{"formula": "amorphous Si74Cu26 oxide", "xc": "an ML model of a learned potential", "density ρ [g/cm^3]": 2.48}
{"formula": "Si25.2La9.8O65 glass", "xc": "an ML model of a learned potential", "density ρ [g/cm^3]": 3.43}
{"formula": "Si27.2La5.7Al2.9O58.5N5.8 glass", "xc": "an ML model of a learned potential", "density ρ [g/cm^3]": 3.05}
{"formula": "GaSiSe glass (atomic ratio Ga:Si:Se = 26:4:70)", "xc": "an ML model of a learned potential", "density ρ [g/cm^3]": 4.30}